Estimates, from a fitted model

For each compound: ML-estimated a lattice parameter [Angstrom]; ML-estimated highest zone-centre phonon frequency [cm^-1]
MnZr6Al2 (P-62m) is 7.7, 293
EuH4N2 (I4_1/amd) is 5.69, 2698
HgTm2S4 (Fd-3m) is 10.9, 336
FePb (P6_3/mmc) is 4.99, 208
HoNiP (F-43m) is 4.78, 287
V2Ge0.32As0.68C (P6_3/mmc) is 3.14, 667
Ce0.3Mg0.7 (Im-3m) is 9.0, 256
LaFe1.96Ni0.04Si2 (I4/mmm) is 3.97, 393
Mg1.98Li0.02Ge0.72Sn0.28 (Fm-3m) is 6.8, 266
N1.0188Al1.9566Sn0.0237Pb0.0012 (I4_1/amd) is 4.24, 660
LiCd2Ru (Fm-3m) is 5.86, 309
Zr4Zn2N (Fd-3m) is 9.8, 549
Al2CdSe2O2 (P4_2/nmc) is 5.56, 699
Sm0.42Lu0.58VO4 (I4_1/amd) is 7.2, 905
Cr0.4Co2.6In (Pm-3n) is 5.27, 277
P7Pd12Pr2 (P-6) is 9.8, 367
Li2ZnSiTe4 (I-42m) is 6.4, 406
Ba2FeH6 (Fm-3m) is 7.9, 1622
Ir0.2Ru0.8 (P6_3/mmc) is 3.08, 243
CoTa1.75Nb0.25O6 (P4_2/mnm) is 4.72, 895
Sr2YbSb2 (P-3m1) is 5.82, 151
La0.7Lu0.3P (Fm-3m) is 5.60, 277
CaNiB0.97N0.8648O0.0752 (P4/nmm) is 3.64, 1214
CeBr2 (P6_3/mmc) is 4.21, 181